# Surrogate-model predictions for possibly hypothetical materials

## amorphous Al67Si24Y9 oxide
an ML model of a learned potential results
dens.: 2.98 g/cm³

## HfTa2O7 (P63/m)
ML-DFT (r2SCAN) results
α_V/3 at 300 K: 0.6 10⁻⁶/K